Estimates, from a fitted model

For each compound: ML-estimated Debye θ [K]; ML-estimated thermal conductivity k [W/(cm K)]; ML-estimated mean atomic volume [Å³]
As2CaCrFe 265, 0.030, 18.4
CaCu1.674Au0.186P2 325, 0.14, 16.4
Lu0.84Sc0.16MnSi 354, 0.032, 17.4
TaSe0.52S1.48 (P63/mmc) 223, 0.10, 20
BGaTi 631, 0.33, 12.2
Ge2H4KNaSe7 175, 0.008, 24
As2MgRu2 332, 0.11, 15.9
B9BrNb3 714, 0.37, 9.8
NbSb 341, 0.10, 21
GdNi4Te 269, 0.11, 15.4
Cs4FePt2 85.5, 0.0069, 43
Co4Si13 604, 0.21, 13.5
FeNbP 556, 0.12, 12.9
Ti3Al0.2Ga0.8 437, 0.065, 16.6
SiZn2 413, 0.09, 17.4
Cd9Rh2Y5 234, 0.16, 23